Machine-learning estimates, not calculations

formula; space group; system; theory; remark; result
germanium (Ge); -; diffusion of the Mo_Ge-V_Ge complex, charge state 0; surrogate DFT-r2SCAN; -; migration barrier 1.72 eV
diamond cubic Si; Fd-3m; interstitial Co next to interstitial N; estimated DFT-HSE06; -; complex binding energy (positive means attraction) for neutral defects 1.79 eV
alpha-aluminum(III) oxide; -; Zn_Al-Ca_Al pair; estimated DFT-HSE06; shallow levels aren't counted; acceptor ionization energy (0/-1) 1.18 eV
monoclinic indium gallium zinc oxide (InGaZnO₄); P2/m, #10; Y_Ga-Na_Zn pair, alloy with ordered site occupancy; surrogate DFT-HSE06; -; complex binding energy (positive means attraction) for Na_Zn⁻¹ + Y_Ga⁰ -> (Na_Zn-Y_Ga)⁻¹ 0.04 eV
cubic diindium trioxide; -; N_O-Cl_O pair; estimated DFT-HSE06; shallow levels aren't counted; trap level Et − Ev (+2/+1) 1.27 eV
2H-tungsten(IV) selenide; -; Sn_W-Si_W pair; ML-DFT-HSE06; shallow levels aren't counted; trap level Et − Ev (-1/-2) 0.64 eV
trigonal silicon(IV) oxide (SiO₂); P3₂21, #154; Nᵢ migration, α-quartz, charge state +1; estimated DFT-r2SCAN; -; migration barrier 1.48 eV
cubic boron monoarsenide (BAs); F-43m, #216; diffusion of the Y_B-V_B complex, zinc-blende, charge state -3; ML-DFT-HSE06; -; migration barrier 4.1 eV
rutile titanium(IV) oxide; -; Zr_Ti-F_O pair; ML-predicted DFT-HSE06; -; complex binding energy (positive means attraction) for F_O⁺¹ + Zr_Ti⁰ -> (F_O-Zr_Ti)⁺¹ -0.09 eV
wurtzite ZnO; P63mc, No. 186; Sc at the Zn position complexed with K at the Zn position; estimated DFT-HSE06; -; complex binding energy (positive means attraction) for K_Zn⁻¹ + Sc_Zn⁺¹ -> (K_Zn-Sc_Zn)⁰ 0.53 eV
monoclinic HfO2; P21/c; Si on Hf's site next to interstitial vanadium (V, which isn't a vacancy); estimated DFT-HSE06; -; complex binding energy (positive means attraction) for Si_Hf⁻¹ + vanadiumᵢ⁻¹ -> (Si_Hf-vanadiumᵢ)⁻² 1.49 eV
rutile germanium(IV) oxide; P4₂/mnm, #136; Hᵢ-K_Ge pair; ML-predicted DFT-HSE06; -; complex binding energy (positive means attraction) for K_Ge⁺¹ + Hᵢ⁺¹ -> (K_Ge-Hᵢ)⁺² 0.56 eV
zinc-blende CdTe; F-43m; Mo on Cd's site next to Na on Cd's site; ML-predicted DFT-HSE06; shallow levels aren't counted; trap level Et − Ev (+1/0) 0.01 eV
SiC; F-43m; Sr migration by the interstitial mechanism, 3C, charge +2; ML-estimated DFT-r2SCAN; -; migration barrier 2.3 eV
aluminium nitride (AlN); -; Nᵢ-Re_Al pair; ML-estimated DFT-HSE06; -; complex binding energy (positive means attraction) for Re_Al⁺¹ + Nᵢ⁰ -> (Re_Al-Nᵢ)⁺¹ 2.3 eV
monoclinic hafnium zirconate (HfZrO₄); Pc, #7; Mg_Zr-Li_Hf pair, alloy with ordered site occupancy; estimated DFT-HSE06; -; complex binding energy (positive means attraction) for neutral defects 1.5 eV